Surrogate-model predictions

{"formula": "α-quartz SiO2", "sg": "P3221", "case": "nearest-neighbour pair of a single Al atom replacing Si and substitutional Sc on the Si site", "xc": "ML-predicted HSE06", "remark": "shallow levels aren't counted", "location of ε(+1/0) above the valence band edge [eV]": 0.51}
{"formula": "4H-SiC", "case": "Bi on Si's site next to Ga on C's site", "xc": "surrogate HSE06", "remark": "shallow levels aren't counted", "thermodynamic charge transition level (+1/0) from the valence band [eV]": 0.8}
{"formula": "rutile GeO2", "sg": "P42/mnm", "case": "nearest-neighbor pair of an extra, interstitial hydrogen atom and manganese substituting for germanium", "xc": "ML-HSE06", "fixed-charge binding energy for Mn_Ge(0) + H_i(+1) → Mn_Ge–H_i(+1) [eV]": 0.17}
{"formula": "indium(III) phosphide", "case": "Mg replacing In next to a vanadium interstitial defect", "xc": "ML-estimated HSE06", "binding energy (positive if they attract) (Mg_In(-1) + vanadium_i(+1) → Mg_In–vanadium_i(0)) [eV]": 0.6}